Values estimated by a neural network for real and hypothetical materials:

[ML-r2SCAN+rVV10] tetragonal CaFr2Br2Cl2 (space group I4/mmm): electron effective mass = 0.37 mₑ
[ML-r2SCAN+U] SrNi2(AsO4)2 (space group R-3): electron effective mass = 0.43 mₑ
[ML-DFT (r2SCAN)] Li3ReMoO8 (space group P-1): electron effective mass = 18.3 mₑ
[ML-r2SCAN+rVV10] tetragonal Ag6CdSr2F12 (space group I41/a): electron effective mass = 0.54 mₑ
[ML-r2SCAN+U] MgZnNiF6 (space group P-31c): electron effective mass = 14.3 mₑ
[ML-r2SCAN+rVV10] orthorhombic ZnTlSc2HfTmSe8 (space group Fmm2): electron effective mass = 0.72 mₑ
[ML-DFT (r2SCAN)] HgPtP2O7 (space group C2/c): electron effective mass = 1.28 mₑ
[ML-r2SCAN+rVV10] B11H16Cl2HgN4 (space group P-1): electron effective mass = 3.3 mₑ
[ML-DFT (r2SCAN)] Ca2PtPuO6 (space group C2/m): electron effective mass = 5.7 mₑ
[ML-r2SCAN+rVV10] triclinic BiNH3Br3 (space group P-1): electron effective mass = 0.73 mₑ
[ML-DFT (r2SCAN)] triclinic Ca3TlSi3Ag6F27 (space group P1): electron effective mass = 0.91 mₑ
[ML-r2SCAN+U+rVV10] monoclinic Ni6Cu5VRb7Cl14 (space group C2): electron effective mass = 6.8 mₑ
[ML-DFT (r2SCAN)] Na6SeO6 (space group R-3): electron effective mass = 0.50 mₑ
[ML-r2SCAN+U] triclinic MoSrI6 (space group P-1): electron effective mass = 1.63 mₑ
[ML-r2SCAN+rVV10, without spin-orbit coupling, over all directions] KTlHgSnTe4 (space group I222): electron effective mass = 0.39 mₑ
[ML-DFT (r2SCAN)] monoclinic LiYC2O6 (space group C2/c): electron effective mass = 1.87 mₑ
[ML-r2SCAN+rVV10] monoclinic ordered ZnSnAs1.5P0.5 (space group Cc): electron effective mass = 0.061 mₑ
[ML-r2SCAN+rVV10] orthorhombic RhRb2I5 (space group Cmcm): electron effective mass = 0.69 mₑ
[ML-r2SCAN+U] triclinic FeScRa2At2O12 (space group P-1): electron effective mass = 0.82 mₑ
[ML-r2SCAN+rVV10] triclinic Al(B4O4)(OH)·3H2O (space group P-1): electron effective mass = 0.98 mₑ
[ML-r2SCAN, without spin-orbit coupling, over all directions] RbSn2(PO4)3 (space group R-3): electron effective mass = 0.53 mₑ
[ML-r2SCAN, without spin-orbit coupling, over all directions] cubic magnesium peroxide: electron effective mass = 3.5 mₑ
[ML-DFT (r2SCAN)] tetragonal Y2SeO6 (space group P42/mnm): electron effective mass = 0.66 mₑ
[ML-r2SCAN+rVV10] triclinic C24H16I2Cu2N2O2 (space group P-1): electron effective mass = 5.7 mₑ
[ML-r2SCAN+rVV10] tetragonal CuNaKAsO4 (space group I-4): electron effective mass = 0.47 mₑ
[ML-DFT (r2SCAN)] tetragonal TiTh3Ba4O12 (space group P4/mmm): electron effective mass = 2.56 mₑ
[ML-DFT (r2SCAN)] InF3 (space group R-3m): electron effective mass = 0.52 mₑ
[ML-r2SCAN+U] orthorhombic Fe3ZrY2F19 (space group Amm2): electron effective mass = 36 mₑ
[ML-DFT (r2SCAN)] tetragonal Cd3LaBaAs3P2 (space group I4): electron effective mass = 0.32 mₑ
[ML-DFT (r2SCAN)] Lu2SnO4 (space group P-1): electron effective mass = 0.76 mₑ
[ML-r2SCAN+U] monoclinic FePbK4O6 (space group C2): electron effective mass = 3.1 mₑ
[ML-r2SCAN+rVV10] monoclinic C7H15NO5 (space group P21): electron effective mass = 6.3 mₑ